Estimated by a model fitted to DFT

Y2Si2O7 (110)/LaOF (101) junction | surrogate r²SCAN+rVV10 | work of separation W_sep 1.36 J m⁻²
ZrTe (10-11)/Pt (100) junction | surrogate r²SCAN+rVV10 | work of separation W_sep 4.13 J m⁻²
Nb3Al2C (100)/monoclinic BiVO4 (010) junction | surrogate r²SCAN+rVV10 (remark: this method failed a lab check: work of separation) | work of separation W_sep 2.41 J m⁻²
Mo2C (010)/NbRh3 (100) junction | surrogate r²SCAN+rVV10 | work of separation W_sep 4.87 J m⁻²